{"formula": "RbTlSiS₃", "sg": "No. 15", "xc": "ML-r2SCAN+rVV10, averaged at 300 K", "mean hole mass [mₑ]": 1.32}
{"formula": "W₃Ir/amorphous Al₂O₃ gate stack, with 7 O/nm² at the interface", "xc": "ML-r²SCAN", "remark": "a learned potential made the glass", "unrelaxed work of separation [J/m²]": 1.73}
{"formula": "AgAuZn6", "sg": "P-6m2", "xc": "ML-r²SCAN", "estimated band gap [eV]": 0.00}
{"formula": "Sc₂ZrO₅", "sg": "No. 113", "xc": "ML-PBE0", "static dielectric constant": 24.4}
{"formula": "Zn(0001) on PbWO4(001) (scheelite structure)", "xc": "ML-r2SCAN+rVV10 with HSE06 band edges", "electron barrier [eV]": 1.03}
{"formula": "Hf₂Si/diamond(110)", "xc": "ML-r2SCAN with HSE06 band edges", "remark": "this method failed a lab check", "electron barrier [eV]": 4.30}
{"formula": "In₀.₇₅Ga₀.₂₅As₀.₄₃₇₅P₀.₅₆₂₅/Al₀.₈₇₅In₀.₁₂₅As heterostructure, pseudomorphic on InP(001)", "xc": "ML-HSE06 + spin-orbit coupling", "remark": "this method failed a lab check", "hole barrier from the first layer into the second [eV]": 0.12}
{"formula": "SrBiMnYO₆", "sg": "No. 146", "xc": "ML-HSE06", "formation energy [eV per atom]": -2.33}
{"formula": "BaCo₂Sb₂O₈", "sg": "No. 148", "xc": "ML-r2SCAN+U", "hole mass [m_e]": 8.7}
{"formula": "In₅Sb₁₀Se₈₅ glass (at.%)", "xc": "ML-r2SCAN+rVV10", "remark": "a learned potential made the glass", "density [g/cm³]": 4.64}
{"formula": "Zn₄₈Si₂₆Te₂₆ glass (at.%)", "xc": "ML-r2SCAN+rVV10", "remark": "a learned potential made the glass", "density [g/cm³]": 5.01}
{"formula": "trigonal MgAl₂C₂(0001)/hexagonal ZnO(101̄0) stack", "xc": "ML-r2SCAN+rVV10 with HSE06 band edges", "valence offset (film less substrate) [eV]": 2.21}
{"formula": "Zn₂Sc₂O₅", "sg": "No. 15", "xc": "ML-HSE06", "estimated band gap [eV]": 4.59}
{"formula": "Bi-II", "case": "dilute Ti dopant", "xc": "ML-r2SCAN+rVV10", "heat of solution from its element [eV]": 0.83}
{"formula": "Al₂TiO₅", "sg": "No. 62", "case": "point defect Si_Al", "xc": "an ML model of the study of a defect (r2SCAN, against HSE06's band edges, with one trapped carrier's self-interaction removed)", "remark": "further charges may be stable", "defect's formation energy in mid-gap, under the growth that favours it [eV]": -0.81}
{"formula": "C₆H₆NBr", "sg": "No. 11", "xc": "ML-r2SCAN+rVV10", "formation energy [eV per atom]": -0.04}
{"formula": "RhPb₂/GaN(101̄0)", "xc": "ML-r2SCAN with HSE06 band edges", "remark": "this method failed a lab check", "electron barrier [eV]": 1.40}
{"formula": "Zn₀.₄₃₇₅Mg₀.₅₆₂₅S₀.₂₅Se₀.₇₅/Zn₀.₂₅Cd₀.₂₅Mg₀.₅S heterostructure, pseudomorphic on GaP(001)", "xc": "ML-HSE06 + spin-orbit coupling", "remark": "this method failed a lab check", "hole barrier from the first layer into the second [eV]": 0.60}
{"formula": "orthorhombic ZnSiN₂(010)/quartz-type AlAsO₄(101̄2), lattice match 2", "xc": "ML-r2SCAN+rVV10", "remark": "this method failed a lab check", "work of separation [J/m²]": 2.18}
{"formula": "Li₂PbCeSe₄", "sg": "No. 10", "case": "point defect Zn_Li", "xc": "ML-DD-RSH-CAM", "remark": "further charges may be stable", "transition level above valence band (0/-1) [eV]": 1.31}
{"formula": "amorphous Zr64La22Si14 oxide", "xc": "ML-r2SCAN+rVV10", "remark": "a learned potential made the glass", "density [g/cm³]": 5.30}
{"formula": "Y₃₅As₄₇S₁₈ glass (at.%)", "xc": "ML-r2SCAN with HSE06's shift", "remark": "a learned potential made the glass; this method failed a lab check", "estimated Tauc gap [eV]": 1.93}
{"formula": "tetragonal Ba₂ZnN₂(101)/hexagonal MoTe₂(0001) stack", "xc": "ML-r2SCAN+rVV10 with HSE06 band edges", "valence offset (film less substrate) [eV]": 0.62}
{"formula": "GaCr₃S₆", "sg": "No. 156", "case": "vacancy-mediated S self-diffusion, ion charge: -2, path: the easiest", "xc": "ML-r2SCAN on a learned potential's paths", "migration barrier [eV]": 1.51}